Approximate values from a learned model for known or invented materials (not calculations)

We ran ML-r2SCAN+rVV10 on Cs2Ag2NpTe4 (space group C2/m) (temperature: 300) and found that its isotope-pure κph at T = 300 K, averaged over directions (BTE, r2SCAN) is 0.79 W/(m·K).
When BeCdSnAs4 (space group Pna21) is calculated with ML-DFT-r2SCAN, the isotope-pure κph at T = 300 K, averaged over directions (BTE, r2SCAN) is 7.2 W/(m·K).
We ran ML-DFT-r2SCAN on CuGaF6 (space group R-3) (at 300 K) and found that its κL (isotopically pure) is 13.8 W/(m·K).
When RbPbSb (space group P63mc) (at 300 K) is calculated with ML-r2SCAN+rVV10, the κL (isotopically pure) is 1.23 W/(m·K).
We ran ML-DFT-r2SCAN on CsScTe2 (space group R-3m) (temperature: 300) and found that its isotope-pure κph at T = 300 K, averaged over directions (BTE, r2SCAN) is 2.09 W/(m·K).
We ran ML-DFT-r2SCAN on Ac2Sb3O9H3 (space group Pnma) (temperature: 300) and found that its isotope-pure κph at T = 300 K, averaged over directions (BTE, r2SCAN) is 1.41 W/(m·K).
We ran ML-DFT-r2SCAN on Cs4BiMgNiTe3 (space group Pma2) (temperature: 300) and found that its isotope-pure κph at T = 300 K, averaged over directions (BTE, r2SCAN) is 0.35 W/(m·K).
We ran ML-DFT-r2SCAN on TbY3O6 (space group Pbcn) (temp. 300 K) and found that its κL (isotopically pure) is 7.1 W/(m·K).
When Ba6CuBi2AsP16 (space group P-1) is calculated with ML-DFT-r2SCAN, the isotope-pure κph at T = 300 K, averaged over directions (BTE, r2SCAN) is 0.72 W/(m·K).
When BaAc2Ta2N6 (space group I4/mmm) (temp. 300 K) is calculated with ML-DFT-r2SCAN, the κL (isotopically pure) is 5.1 W/(m·K).
We ran ML-DFT-r2SCAN on SrBiO2I (space group Cmcm) (temp. 300 K) and found that its κL (isotopically pure) is 3.04 W/(m·K).
We ran ML-DFT-r2SCAN on Ag2S (space group P43212) (temperature: 300) and found that its isotope-pure κph at T = 300 K, averaged over directions (BTE, r2SCAN) is 0.55 W/(m·K).
We ran ML-DFT-r2SCAN on SrPb2Br6·5H2O (space group C2/c) (temp. 300 K) and found that its κL (isotopically pure) is 0.60 W/(m·K).
We ran ML-DFT-r2SCAN on YN (space group I4/mmm) (at 300 K) and found that its κL (isotopically pure) is 20.1 W/(m·K).
When FeGe(LaO3)2 (space group P-1) (at 300 K) is calculated with ML-r2SCAN+U, the κL (isotopically pure) is 3.4 W/(m·K).
When Ba3BiAlO6 (space group P21/c) (temp. 300 K) is calculated with ML-DFT-r2SCAN, the κL (isotopically pure) is 1.69 W/(m·K).